Estimated by a model fitted to DFT

{"formula": "α-Al2O3", "case": "B_Al-Zr_Al pair", "xc": "ML-HSE06", "fixed-charge binding energy (q = 0) [eV]": 0.68}
{"formula": "baddeleyite-type HfO2", "case": "La_Hf-Mo_Hf complex", "xc": "ML-predicted HSE06", "fixed-charge binding energy for La_Hf(-1) + Mo_Hf(+1) → La_Hf–Mo_Hf(0) [eV]": 0.4}
{"formula": "4H-SiC", "case": "Sb_C-Sc_Si pair", "xc": "ML-estimated HSE06", "reaction energy gain for Sb_C(+1) + Sc_Si(-1) → Sb_C–Sc_Si(0) [eV]": 0.64}
{"formula": "tetragonal SrTiO3", "case": "Be on Ti's site next to Te on O's site", "xc": "ML-estimated HSE06", "remark": "shallow levels aren't counted", "thermodynamic +4/+2 level above the valence band [eV]": 1.23}